Machine-learning estimates, not calculations

F-43m ScNiBi(110) on P-3m1 BaMg2P2(0001); ML-r2SCAN+rVV10; work of separation 1.11 J/m²